ML estimates for known or invented materials:

CoInRu6 [P4/mmm] by ML-DFT (r2SCAN) => E_coh 5.3 eV atom⁻¹
LaGaPo2 [R-3m], As on Ga's site by ML-r²SCAN+rVV10 with HSE06 band edges (remark: further charges may be stable) => charge-state transition level (−/0) under the CBM 0.3 eV
BaGa3Pd [I4mm] by ML-DFT (r2SCAN) => ratio of bulk to shear moduli (K/G) 2.3
CoSn5Sr2 [C2] by ML-DFT (r2SCAN) => density ρ 6.2 g/cm3